Machine-learning estimates, not calculations

estimated HSE06 predicts that chlorine at the selenium position adjacent to silicon at the selenium position (ClSe–SiSe) in zincblende zinc selenide (F$\bar{4}$3m) (remark: shallow levels aren't counted) has an acceptor ionization energy (0/-) of 1.13 eV.
ML-estimated HSE06 gives cadmium at the yttrium position adjacent to an interstitial manganese atom (Cd$_\text{Y}$–Mn$_\text{i}$) in cubic yttrium oxide (Ia$\bar{3}$) (remark: shallow levels aren't counted) a (2+/+) level relative to the valence band maximum of 2.05 eV.
ML-estimated HSE06 predicts that the sulfur vacancy adjacent to an interstitial nitrogen atom (V$_\text{S}$–N$_\text{i}$) in zincblende zinc sulfide (F$\bar{4}$3m) (remark: shallow levels aren't counted) has a (2+/+) level relative to the valence band maximum of 0.21 eV.
ML-estimated HSE06 predicts that calcium at the tin position adjacent to an interstitial copper atom (Ca$_\text{Sn}$–Cu$_\text{i}$) in cassiterite (tin dioxide) (remark: shallow levels aren't counted) has a (+/0) level relative to the valence band maximum of 1.09 eV.